Predictions of a model fitted to DFT for known or invented materials (not simulated directly).

Compound & Symmetry & System & Theory & Remark & Valence band maximum below the vacuum level [eV] \\
\hline
Ba₆BiAl(BO₃)₆ & R3̄ & (101̄1)-oriented surface, from the bulk band edges & ML-DFT-r2SCAN & - & 5.61 \\
Bi₂OTe₂ & P4/nmm & (102)-oriented surface, from the bulk band edges & ML-r2SCAN+rVV10 & - & 4.81 \\
Co₂Ge₃S₃ & R3̄ & (112̄0)-oriented surface, from the bulk band edges & ML-DFT-HSE06 & - & 4.86 \\
SrLa₂NiS₅ & I4/mcm & (102)-oriented surface, from the bulk band edges & ML-DFT-r2SCAN & - & 4.89 \\
CaCr2Se4 & Pnma & (001) surface, from the bulk band edges & ML-r2SCAN+U & - & 5.48 \\
BeNiO₂ & Pmc2₁ & (010)-oriented surface, from the bulk band edges & ML-DFT-r2SCAN & - & 5.70 \\
CaNiTi₂O₆ & C2/c & (100)-oriented surface, from the bulk band edges & ML-DFT-HSE06 & - & 6.28 \\
Ca₃Ba₂Ag₂As₄ & P3̄m1 & (101̄1)-oriented surface, from the bulk band edges & ML-DFT-HSE06 & - & 2.75 \\
Ba₂Cu₂MnO₂S₂ & I4/mmm & (114)-oriented surface, from the bulk band edges & ML-DFT-HSE06 & - & 3.83 \\
NaP7 & Pbcm & (010) surface, from the bulk band edges & ML-r2SCAN+rVV10 & - & 4.86 \\
Mg₃Ta₂O₈ & C2/c & (110)-oriented surface, from the bulk band edges & ML-DFT-HSE06 & - & 8.27 \\
SnPSe & P21/c & (012) surface, from the bulk band edges & ML-DFT-HSE06 & - & 4.99 \\
Ca₃AlAs₃ & Cmce & (001)-oriented surface, from the bulk band edges & ML-r2SCAN+rVV10 & - & 3.80 \\
K₂Ra₂BaO₄ & Cm & (010)-oriented surface, from the bulk band edges & ML-DFT-r2SCAN & - & 2.50 \\
LuCl₂ & Pnnm & (110)-oriented surface, from the bulk band edges & ML-DFT-HSE06 & - & 4.51 \\
SiW2O6 & C2/m & (021) surface, from the bulk band edges & ML-DFT-HSE06 & - & 5.86 \\
Ba₂Tm(BO₃)₂Cl & P2₁/m & (101)-oriented surface, from the bulk band edges & ML-DFT-r2SCAN & 4f levels left out & 5.82 \\
BaCaSi & Pnma & (001)-oriented surface, from the bulk band edges & ML-DFT-HSE06 & - & 2.23 \\
CdSb₂F₁₂ & P1̄ & (001)-oriented surface, from the bulk band edges & ML-r2SCAN+rVV10 & - & 11.10 \\
AgInGa₁₄O₂₄ & P1 & (001)-oriented surface, from the bulk band edges & ML-DFT-HSE06 & - & 8.01 \\
LaTiO₂N & P2₁ & (102̄)-oriented surface, from the bulk band edges & ML-DFT-HSE06 & - & 5.53 \\
CuMg₂TlS₄ & I4̄ & (110)-oriented surface, from the bulk band edges & ML-DFT-HSE06 & - & 6.22 \\
SrCa4O5 & I4/m & (510) surface, from the bulk band edges & ML-DFT-HSE06 & - & 4.85 \\
BeNi₄O₅ & Immm & (103)-oriented surface, from the bulk band edges & ML-DFT-HSE06 & - & 5.63 \\